Surrogate-model predictions for known or invented materials:

a-Al₀.₈Ca₀.₂O₁.₄ deposited on 4H-SiC by ML-r²SCAN with hybrid band edges (remark: a learned potential made the glass; this method failed a lab check) -> electron barrier height 0.9 eV
a-Hf₀.₆Ti₀.₄O₂ deposited on GaSb by ML-r²SCAN with hybrid band edges (remark: a learned potential made the glass; this method failed a lab check) -> electron barrier height 1.4 eV
a-Sn₀.₆Si₀.₄O₂ deposited on 4H-SiC by ML-r²SCAN with hybrid band edges (remark: a learned potential made the glass; this method failed a lab check) -> electron barrier height -0.9 eV
a-Ti₀.₉Hf₀.₁O₂ deposited on GaN by ML-r²SCAN with hybrid band edges (remark: a learned potential made the glass; this method failed a lab check) -> electron barrier height 0.7 eV
amorphous Zn0.6Ti0.4O1.4 on GaN by ML-r²SCAN with hybrid band edges (remark: a learned potential made the glass; this method failed a lab check) -> electron barrier height 0.9 eV
a-Ta₀.₉Sc₀.₁O₂.₄ deposited on 4H-SiC by ML-r²SCAN with hybrid band edges (remark: a learned potential made the glass; this method failed a lab check) -> electron barrier height 0.4 eV
amorphous Si0.6Sn0.4O2 on monolayer MoS2 by ML-r²SCAN with hybrid band edges (remark: a learned potential made the glass; this method failed a lab check) -> electron barrier height 0.4 eV
a-Nb₂Ti₂O₉ deposited on Si by ML-r²SCAN with hybrid band edges (remark: a learned potential made the glass; this method failed a lab check) -> electron barrier height 0.2 eV
a-Zn₀.₆Si₀.₄O₁.₀₂N₀.₂₅ deposited on 4H-SiC by ML-r²SCAN with hybrid band edges (remark: a learned potential made the glass; this method failed a lab check) -> electron barrier height -0.1 eV
a-B₂S₃ deposited on GaN by ML-r²SCAN with hybrid band edges (remark: a learned potential made the glass; this method failed a lab check) -> electron barrier height 2.5 eV
amorphous Pr0.9Ca0.1O1.45 on monolayer MoSe2 by ML-r²SCAN with hybrid band edges (remark: a learned potential made the glass; this method failed a lab check; 4f levels left out) -> electron barrier height 3.1 eV
amorphous Nb2Si2O9 on SiGe3 by ML-r²SCAN with hybrid band edges (remark: a learned potential made the glass; this method failed a lab check) -> electron barrier height 1.2 eV
a-Al₀.₉Ba₀.₁O₁.₄₅ deposited on 4H-SiC by ML-r²SCAN with hybrid band edges (remark: a learned potential made the glass; this method failed a lab check) -> electron barrier height 1.0 eV
a-Sc₀.₇Y₀.₃O₁.₂₉N₀.₁₄ deposited on SiGe₃ by ML-r²SCAN with hybrid band edges (remark: a learned potential made the glass; this method failed a lab check) -> electron barrier height 2.1 eV
a-Ti₀.₈Ge₀.₂O₂ deposited on Si by ML-r²SCAN with hybrid band edges (remark: a learned potential made the glass; this method failed a lab check) -> electron barrier height 0.4 eV
a-Nb₀.₉Si₀.₁O₂.₁P₀.₂₃ deposited on InAs by ML-r²SCAN with hybrid band edges (remark: a learned potential made the glass; this method failed a lab check) -> electron barrier height 2.1 eV